{"compound": "KRbCdSnS4", "space_group": "I-4", "method": "ML-r2SCAN+rVV10", "predicted band gap Eg [eV]": 2.51}
{"compound": "(10-12) Rb2Pb3ThF12 surface", "space_group": "P-6, No. 174", "method": "ML-r2SCAN", "surface formation energy [J m-2]": 0.39}
{"compound": "La0.5Y0.5Al0.25Sc0.75O3/PbTi0.75Ge0.25O3 on PbHf0.25Ti0.75O3(001)", "method": "an ML model of a dielectric-dependent hybrid + spin-orbit coupling", "remark": "this method failed a lab check", "band offset VBM(La0.5Y0.5Al0.25Sc0.75O3) − VBM(PbTi0.75Ge0.25O3) [eV]": -1.06}
{"compound": "CsAuCl3(112) with a Pd(111) overlayer", "method": "ML-r2SCAN+rVV10 with HSE06 band edges", "remark": "this method failed a lab check", "electron barrier height [eV]": 0.14}
{"compound": "As6FeTl2", "space_group": "P21/m, No. 11", "method": "ML-r2SCAN", "ΔHf [eV atom⁻¹]": -0.01}
{"compound": "(113) Al2In2SiSe6 surface", "space_group": "F222, No. 22", "method": "ML-r2SCAN+rVV10", "ionization potential [eV]": 5.43}
{"compound": "amorphous Ge11Ga8Se74Te7", "method": "ML-r2SCAN+D3", "remark": "a learned potential made the glass", "formation energy per atom (ΔEf) [eV atom⁻¹]": -0.12}
{"compound": "Pb7ZnTl16N32", "space_group": "C2/m, No. 12", "method": "ML-HSEsol", "predicted band gap Eg [eV]": 0.19}
{"compound": "ZnIn2Te2Se2", "space_group": "P1, No. 1", "method": "ML-r2SCAN+rVV10", "remark": "without LO-TO splitting", "ω_max(Γ) [cm^-1]": 210}
{"compound": "film of Sc(0001) on SrF2(111)", "method": "ML-r2SCAN+rVV10 with HSE06 band edges", "electron barrier height [eV]": 1.63}
{"compound": "Sb11Se80Te9 glass", "method": "an ML model of a learned potential", "mass density [g/cm3]": 4.63}
{"compound": "ReRu", "space_group": "Pm-3m, No. 221", "system": "neutral Re monovacancy, Re-rich", "method": "ML-r2SCAN", "energy of formation [eV]": 2.10}
{"compound": "ScF3", "space_group": "P4/nmm, No. 129", "system": "F interstitial", "method": "ML-r2SCAN with HSE06 band edges", "remark": "further charges may be stable", "(+1/0) thermodynamic transition level above the valence band edge [eV]": 1.04}
{"compound": "GaP/GaAs0.6875Sb0.3125 interface grown on GaAs(001)", "method": "ML-HSE06 + spin-orbit coupling", "remark": "this method failed a lab check", "band offset CBM(GaAs0.6875Sb0.3125) − CBM(GaP) [eV]": 0.05}
{"compound": "As10Ga18Ge36Se36 glass", "method": "an ML model of a learned potential", "mass density [g/cm3]": 4.79}
{"compound": "Ga39S14Sb47 glass", "method": "ML-r2SCAN+rVV10", "remark": "a learned potential made the glass", "Young's modulus (Y) [GPa]": 48.6}
{"compound": "Pd2Si contact to GaAs(100)", "method": "ML-r2SCAN", "interfacial energy [J m-2]": 1.05}
{"compound": "Na6Be3Hg3Ge6As14", "space_group": "Pc", "method": "ML-r2SCAN", "isotopically pure average lattice thermal conductivity at 300 K (r2SCAN, BTE) [W/(m·K)]": 0.74}
{"compound": "ordered CaPt2Sb1.5As0.5", "space_group": "P-4m2, No. 115", "method": "ML-r2SCAN", "ΔHf [eV atom⁻¹]": -0.74}
{"compound": "Sc2ZrCu", "space_group": "P4/mmm, No. 123", "method": "ML-r2SCAN", "Drude plasma energy ħΩ_p [eV]": 3.64}
{"compound": "interface between CdSr and amorphous ZrO2", "method": "ML-r2SCAN", "remark": "a learned potential made the glass; this method failed a lab check", "WF_eff [eV]": 3.54}
{"compound": "single-layer HfSe2/PdTe2 interface", "method": "ML-r2SCAN+rVV10 with HSE06 band edges", "remark": "this method failed a lab check", "electron barrier height [eV]": 0.27}
{"compound": "single-layer WSe2/TaS2 interface", "method": "ML-r2SCAN+rVV10", "work of separation without relaxation [J m-2]": 0.35}
{"compound": "PbBi2As4 homobilayer", "method": "ML-r2SCAN+rVV10", "remark": "this method failed a lab check", "work of separation [J m-2]": 0.371}